## Na4TeI2 (space group P3), (10-10) surface, from the bulk band edges
ML-HSE06 results
E_vac − E_VBM: 4.92 eV